compound & space group & theory & worst-axis ρ_0λ [×10⁻¹⁶ Ω m²] \\
\hline
Sn5TeSe4 & I4/m & ML-r²SCAN+rVV10 & 488 \\
InCo2Sn & P4/mmm & ML-DFT (r2SCAN) & 17.9 \\
O5Ag6Ga & Immm & ML-DFT (r2SCAN) & 77 \\
CuTi3Sb6 (copper titanium antimonide) & P-3m1 & ML-r²SCAN+rVV10 & 62 \\